* Ca₂Fe(PO₄)₂ (P1), absolute temperature 300 K: ML-r2SCAN+U median lifetime (heat carriers) 1.59 ps
* GeNiF4 (C2/c), at 300 K: ML-r2SCAN meta-GGA median lifetime (heat carriers) 1.87 ps
* MgGa₂GeO₆ (C2/c), absolute temperature 300 K: ML-r2SCAN meta-GGA median lifetime (heat carriers) 12.0 ps
* ordered Al₀.₂₅In₀.₇₅HgTe₂ (F222), absolute temperature 300 K: ML-r2SCAN+rVV10 median lifetime (heat carriers) 10.1 ps
* Mg₃Nb₂O₈ (C2/c), absolute temperature 300 K: ML-r2SCAN meta-GGA median lifetime (heat carriers) 10.6 ps
* NiH₂P₂O₇ (P1), absolute temperature 300 K: ML-r2SCAN+U median lifetime (heat carriers) 7.3 ps
* Ba₄AlSbO₈ (Cmmm), absolute temperature 300 K: ML-r2SCAN meta-GGA median lifetime (heat carriers) 15.2 ps
* KTiIO₆ (P312), absolute temperature 300 K: ML-r2SCAN meta-GGA median lifetime (heat carriers) 6.5 ps
* FrV2SbO8 (P-3), at 300 K: ML-r2SCAN+U median lifetime (heat carriers) 2.41 ps
* SrPdCl₆ (R3̄), absolute temperature 300 K: ML-r2SCAN+U median lifetime (heat carriers) 5.5 ps
* Zr(V₂O₄)(OH)₂ (R3̄m), absolute temperature 300 K: ML-r2SCAN meta-GGA median lifetime (heat carriers) 6.6 ps
* Mg₆In₃Sb₃As₄P₈ (I4₁md), absolute temperature 300 K: ML-r2SCAN meta-GGA median lifetime (heat carriers) 61 ps
* GeS₃ (C2), absolute temperature 300 K: ML-r2SCAN+rVV10 median lifetime (heat carriers) 7.4 ps
* AcNbO4 (C2/c), at 300 K: ML-r2SCAN meta-GGA median lifetime (heat carriers) 4.16 ps
* PaVN₄ (P2/c), absolute temperature 300 K: ML-r2SCAN+U median lifetime (heat carriers) 8.7 ps
* KNd2CoO4 (Cmcm), at 300 K: ML-r2SCAN meta-GGA median lifetime (heat carriers) 7.9 ps
* Y(OH)₂Cl (P2₁/m), absolute temperature 300 K: ML-r2SCAN+rVV10 median lifetime (heat carriers) 5.9 ps
* Ge₂H₃ (P6₃/mmc), absolute temperature 300 K: ML-r2SCAN meta-GGA median lifetime (heat carriers) 7.9 ps
* ordered Ga₀.₅Al₀.₅F₃ (R32), absolute temperature 300 K: ML-r2SCAN meta-GGA median lifetime (heat carriers) 7.6 ps
* Ba₂MgC₆O₆N₆ (R3̄), absolute temperature 300 K: ML-r2SCAN meta-GGA median lifetime (heat carriers) 10.0 ps
* NaCuAsO₄ (C2/c), absolute temperature 300 K: ML-r2SCAN meta-GGA median lifetime (heat carriers) 4.8 ps
* Ba₃CaPdO₆ (R3̄c), absolute temperature 300 K: ML-r2SCAN meta-GGA median lifetime (heat carriers) 13.2 ps
* LaO₂ (P1̄), absolute temperature 300 K: ML-r2SCAN meta-GGA median lifetime (heat carriers) 5.7 ps
* Sr₃Sc₂Se₆ (R3̄m), absolute temperature 300 K: ML-r2SCAN+rVV10 median lifetime (heat carriers) 7.1 ps